Provenance: each value below was estimated by a machine-learned model emulating the named method, and none was calculated or measured. Some random noise has been added.

In the surrogate r2SCAN+rVV10 description of a film of Ag (111) on LaAlO₃ (101̄4) with Cl at an areal density of 3.7 nm^-2 at the interface (remark: this method failed a lab check: a work of adhesion's change between two substrates), the relaxed work of separation is 0.6 J m-2.
Method: surrogate r2SCAN+rVV10; property: relaxed work of separation; structure: the CuZn (110)/Zr-terminated Zr₂SnC (0001) interface after the addition of 1.3e15 atoms/cm² of B (remark: this method has passed no lab check, and failed one on pairs that react); value: about 4.0 J m-2.
If surrogate r2SCAN+rVV10 is used for the Sn (100)/GaN (101̄0) stack with 4.3 S atoms per square nanometre between the layers (remark: this method failed its lab check), the resulting relaxed separation work is about 1.3 J m-2.
For an overlayer of Pd (001) on SrMoO₃ (110) with Al at a dose of 1.1e15 cm^-2 at the buried interface (remark: this method has passed no lab check, and failed one on pairs that react), we find the surrogate r2SCAN+rVV10 work of separation after relaxation to be 2.94 J m-2.
When TaB (111) covered first with 0.86 ML of Cl and then with La (111) (remark: this method has passed no lab check, and failed one on pairs that react) is treated with surrogate r2SCAN+rVV10, the work of separation is 2.19 J m-2.
